Surrogate-model predictions:

According to ML-r2SCAN with HSE06 band edges, the HfRh3–3C-SiC(110) interface (remark: this method failed a lab check) has a Schottky barrier Φn of 0.70 eV.

At the ML-r2SCAN with HSE06 band edges level, ZrB2 on CdTe(001) (remark: this method failed a lab check) shows a Schottky barrier Φn of 0.41 eV.

According to ML-r2SCAN with HSE06 band edges, the LaGe–ZnO(0001) interface (remark: this method failed a lab check) has a Schottky barrier Φn of -0.62 eV.

At the ML-r2SCAN with HSE06 band edges level, ZrNi2Si2 on ZnO(000-1) (remark: this method failed a lab check) shows a Schottky barrier Φn of -0.14 eV.

At the ML-r2SCAN with HSE06 band edges level, the HfSi–H-terminated diamond(111) interface (remark: this method failed a lab check) shows a Schottky barrier Φn of 4.63 eV.

At the ML-r2SCAN with HSE06 band edges level, the Ni3Sn4–InGaP2(110) interface (remark: this method failed a lab check) shows a Schottky barrier Φn of 0.93 eV.

According to ML-r2SCAN with HSE06 band edges, the Sc3In–diamond(001) interface (remark: this method failed a lab check) has a Schottky barrier Φn of 3.93 eV.

According to ML-r2SCAN with HSE06 band edges, the Ni5Ga3–AlN(000-1) interface (remark: this method failed a lab check) has a Schottky barrier Φn of 2.96 eV.

According to ML-r2SCAN with HSE06 band edges, ErSi on Ge(111) (remark: this method failed a lab check; 4f levels left out) has a Schottky barrier Φn of 0.46 eV.

According to ML-r2SCAN with HSE06 band edges, InSi2 on Ge(111) (remark: this method failed a lab check) has a Schottky barrier Φn of 0.60 eV.

According to ML-r2SCAN with HSE06 band edges, the CoSn2–InGaAs2(001) interface (remark: this method failed a lab check) has a Schottky barrier Φn of -0.01 eV.

At the ML-r2SCAN with HSE06 band edges level, the Cr–β-Ga2O3(-201) interface (remark: this method failed a lab check) shows a Schottky barrier Φn of -0.04 eV.

At the ML-r2SCAN with HSE06 band edges level, the VGe2–ZnSe(110) interface (remark: this method failed a lab check) shows a Schottky barrier Φn of 1.00 eV.

According to ML-r2SCAN with HSE06 band edges, TiIr on In2AsP(001) (remark: this method failed a lab check) has a Schottky barrier Φn of -0.12 eV.

At the ML-r2SCAN with HSE06 band edges level, the ErS–AlGaAs2(001) interface (remark: this method failed a lab check; 4f levels left out) shows a Schottky barrier Φn of 1.12 eV.

According to ML-r2SCAN with HSE06 band edges, YAg on diamond(001) (remark: this method failed a lab check) has a Schottky barrier Φn of 4.45 eV.

At the ML-r2SCAN with HSE06 band edges level, the HfOs–InAlAs2(001) interface (remark: this method failed a lab check) shows a Schottky barrier Φn of 0.54 eV.

According to ML-r2SCAN with HSE06 band edges, the CaAl2–Si(110) interface (remark: this method failed a lab check) has a Schottky barrier Φn of 0.48 eV.

At the ML-r2SCAN with HSE06 band edges level, FePt on Ge(001) (remark: this method failed a lab check) shows a Schottky barrier Φn of 0.62 eV.

According to ML-r2SCAN with HSE06 band edges, the Ta2C–c-BN(110) interface (remark: this method failed a lab check) has a Schottky barrier Φn of 3.09 eV.

At the ML-r2SCAN with HSE06 band edges level, V3Ir on Ge(111) (remark: this method failed a lab check) shows a Schottky barrier Φn of 0.60 eV.

At the ML-r2SCAN with HSE06 band edges level, TiN on 4H-SiC(0001) (remark: this method failed a lab check) shows a Schottky barrier Φn of 1.67 eV.

According to ML-r2SCAN with HSE06 band edges, YAu on diamond(001) (remark: this method failed a lab check) has a Schottky barrier Φn of 4.48 eV.

According to ML-r2SCAN with HSE06 band edges, the ZrN–CdSe(0001) interface (remark: this method failed a lab check) has a Schottky barrier Φn of -0.25 eV.

At the ML-r2SCAN with HSE06 band edges level, YB12 on Si(001), with segregated H (remark: this method failed a lab check) shows a Schottky barrier Φn of 0.39 eV.

At the ML-r2SCAN with HSE06 band edges level, the Ni2In3–Si(110) interface (remark: this method failed a lab check) shows a Schottky barrier Φn of 0.56 eV.

At the ML-r2SCAN with HSE06 band edges level, the PtTe–InAlP2(001) interface (remark: this method failed a lab check) shows a Schottky barrier Φn of 1.33 eV.

According to ML-r2SCAN with HSE06 band edges, HfGa2 on H-terminated diamond(110) (remark: this method failed a lab check) has a Schottky barrier Φn of 4.91 eV.

According to ML-r2SCAN with HSE06 band edges, the CaAg–BP(001) interface (remark: this method failed a lab check) has a Schottky barrier Φn of 0.85 eV.

According to ML-r2SCAN with HSE06 band edges, the RuZn3–SiGe(001) interface (remark: this method failed a lab check) has a Schottky barrier Φn of 0.67 eV.

According to ML-r2SCAN with HSE06 band edges, the CoIn2–Si(110) interface (remark: this method failed a lab check) has a Schottky barrier Φn of 0.56 eV.

At the ML-r2SCAN with HSE06 band edges level, Pt2Ga3 on GaP(001) (remark: this method failed a lab check) shows a Schottky barrier Φn of 1.34 eV.